Predictions of a model fitted to DFT for real and hypothetical materials (not simulated directly).

formula & space group & system & theory & remark & result \\
\hline
ordered Mg$_{0.375}$Cd$_{0.625}$Sb(10-1) surface & P1, no. 1 & - & ML-r2SCAN & - & ionization potential 4.59 eV \\
Ba1 Ga2 Se6 Si1 & P-1, no. 2 & - & ML-r2SCAN and r2SCAN+rVV10 & - & electronic permittivity 6.01 \\
Ba2 Ni1 O6 Se1 & C2/m, no. 12 & - & ML-r2SCAN+U & without LO-TO splitting & highest zone-center phonon frequency 727 cm⁻¹ \\
Mn1 Si2 W4(130) surface & Cmcm, no. 63 & - & ML-r2SCAN & - & surface energy 2.27 J/m² \\
P-3m1 TiS2(0001) on I4/mmm Tb2O2Te(103) & - & - & ML-r2SCAN+rVV10 with HSE06 band edges & 4f levels left out & valence offset (film less substrate) -0.17 eV \\
Mo1 O5 Ta1 & C222, no. 21 & at 300 K & ML-r2SCAN+U+rVV10 & - & isotopically pure lattice thermal conductivity 8.8 W/(m K) \\
LiHf4Zn2Ge17 & Cmmm & - & ML-r2SCAN & - & bulk modulus 94 GPa \\
Ba5SrO6 & C2/m & O migration by the vacancy mechanism, charge: -2, path: the easiest & ML-HSE06 on a learned potential's paths & - & migration barrier 0.80 eV \\